Estimated by a model fitted to DFT

According to ML-r2SCAN+rVV10, the ZrSiO4(100)–Zr(0001) interface (remark: this method failed a lab check: a work of adhesion's change between two substrates) has an ideal work of separation of 1.86 J/m^2.
At the ML-r2SCAN+rVV10 level, a film of CuAl(001) on monoclinic Al2O3(100) (remark: this method failed a lab check: work of separation) shows an ideal work of separation of 0.92 J/m^2.
At the ML-r2SCAN+rVV10 level, a film of MoN(11-20) on Ba3As2O8(0001) (remark: this method failed a lab check: work of separation) shows an ideal work of separation of 1.36 J/m^2.
According to ML-r2SCAN+rVV10, Immm V3B4(001) on P6/mmm YB2(11-20) has an ideal work of separation of 3.84 J/m^2.
According to ML-r2SCAN+rVV10, a film of Sc2C(01-11) on cubic LaAlO3(110) (remark: this method failed a lab check: work of separation) has an ideal work of separation of 1.82 J/m^2.
At the ML-r2SCAN+rVV10 level, a film of NbC(100) on Ho(0001) shows an ideal work of separation of 2.95 J/m^2.
According to ML-r2SCAN+rVV10, Fm-3m CaF2(111) on R-3m KErS2(0001) has an ideal work of separation of 0.24 J/m^2.
According to ML-r2SCAN+rVV10, a film of MgGeN2(100) on AlInN2(010) [wurtzite (10-10)] has an ideal work of separation of 3.64 J/m^2.
According to ML-r2SCAN+rVV10, a film of LaCuO2(01-12) on rhombohedral LaAlO3(01-12) has an ideal work of separation of 1.06 J/m^2.
At the ML-r2SCAN+rVV10 level, a film of Ta5Si3(110) on AlAsO4(10-12) (remark: this method failed a lab check: work of separation) shows an ideal work of separation of 3.95 J/m^2.
According to ML-r2SCAN+rVV10, a film of TiTe2(0001) on Cu3Al(001) has an ideal work of separation of 0.93 J/m^2.
At the ML-r2SCAN+rVV10 level, a film of SiC(110) [F-43m] on orthorhombic BiVO4(010) shows an ideal work of separation of 2.23 J/m^2.
According to ML-r2SCAN+rVV10, P-6m2 MoP(10-11) on R-3m Bi2Te2S(0001) (remark: this method failed a lab check: work of separation) has an ideal work of separation of 1.05 J/m^2.
At the ML-r2SCAN+rVV10 level, P4/mmm CoPt(101) on Pmc21 AlInN2(010) [wurtzite (10-10)] (remark: this method failed a lab check: work of separation) shows an ideal work of separation of 1.94 J/m^2.
At the ML-r2SCAN+rVV10 level, a film of Ti4O5(101) on NiMnSb(110) shows an ideal work of separation of 2.61 J/m^2.
At the ML-r2SCAN+rVV10 level, a film of Co2MnGa(110) on Sn(101) shows an ideal work of separation of 2.33 J/m^2.
At the ML-r2SCAN+rVV10 level, a film of ZrB12(100) on Rh2O3(100) (remark: this method failed a lab check: work of separation) shows an ideal work of separation of 3.95 J/m^2.
At the ML-r2SCAN+rVV10 level, a film of MnPt(001) on TaNi2(001) shows an ideal work of separation of 4.34 J/m^2.
According to ML-r2SCAN+rVV10, a film of ZrMo2(100) on Rb2S3(010) (remark: this method failed a lab check: work of separation) has an ideal work of separation of 3.32 J/m^2.
According to ML-r2SCAN+rVV10, the Sr-terminated SrSnO3(010)–NiAl(110) interface (remark: this method failed a lab check: a work of adhesion's change between two substrates) has an ideal work of separation of 1.13 J/m^2.
At the ML-r2SCAN+rVV10 level, a film of NbC(100) on Co2Si(100) shows an ideal work of separation of 4.28 J/m^2.
According to ML-r2SCAN+rVV10, P-6m2 LiPd(10-11) on Pm-3m LuPd(111) has an ideal work of separation of 2.5 J/m^2.
At the ML-r2SCAN+rVV10 level, Zn(0001) on ZrC(001) (rock salt structure) (remark: this method has passed no lab check, and failed one on pairs that react) shows an ideal work of separation of 1.79 J/m^2.
At the ML-r2SCAN+rVV10 level, a film of Mo3Ga(100) on KI(100) (remark: this method failed a lab check: work of separation) shows an ideal work of separation of 0.89 J/m^2.
According to ML-r2SCAN+rVV10, a film of PrCd(111) on Na(110) has an ideal work of separation of 0.89 J/m^2.
At the ML-r2SCAN+rVV10 level, Immm V3B4(110) on P4/nmm PrSF(001) (remark: this method failed a lab check: work of separation) shows an ideal work of separation of 1.54 J/m^2.
According to ML-r2SCAN+rVV10, a film of Ti3O(10-10) on FeNi3(100) has an ideal work of separation of 4.77 J/m^2.
According to ML-r2SCAN+rVV10, Pm-3m ZrIr3(111) on Pm-3m TbZn(110) has an ideal work of separation of 3.84 J/m^2.
At the ML-r2SCAN+rVV10 level, a film of TiRu(110) on MgB7(011) (remark: this method failed a lab check: work of separation) shows an ideal work of separation of 4.69 J/m^2.
At the ML-r2SCAN+rVV10 level, P21/m HfTe3(001) on Pm-3n V3Ge(110) shows an ideal work of separation of 2.49 J/m^2.
At the ML-r2SCAN+rVV10 level, the Pt-terminated PtCoO2(0001)–Ce(111) interface (remark: this method has passed no lab check, and failed one on pairs that react) shows an ideal work of separation of 5.64 J/m^2.
According to ML-r2SCAN+rVV10, a film of HfTe3(001) on Cu6Sn5(001) has an ideal work of separation of 0.83 J/m^2.